Estimates, from a fitted model

For each compound: ML-estimated maximum zone-centre phonon frequency [wavenumbers]; ML-estimated volume per atom [Å³]
Cs3Fe2I9 193 41.9
Ta2Cu0.99Tl0.01Se5 266 22.0
Ba9Ir8O24 621 14.43
CsNiC2 1891 25.4
Ba6Ta2CdMoO15 835 15.63
rhombohedral Cs4Mg3CuF12 (R-3m) 564 16.28
Nd2Al6WSe14 408 24.4
Ba3ErRhO6 589 15.92
LaHoSi 242 27.3
BaFe2SO3 744 16.36
Ti0.06Al0.94N 800 10.55
Sr2SiBr2O3 1018 19.88
Cr2AgS4 381 18.23
tetragonal Na4WO5 (I4/m) 743 12.34
Ba2CaSbF6 477 19.30
Gd0.99Tb0.01S1.01O0.015 280 21.6